# A fitted model's guesses for real and hypothetical materials (not calculations)

With ML-r2SCAN+rVV10, we obtain for the monolayer phosphorene/Ni(100) interface a unrelaxed work of separation of 4.22 J/m².
Calculations on the monolayer PbI₂/Ir(111) interface with ML-r2SCAN+rVV10 yield a unrelaxed work of separation of 0.45 J/m².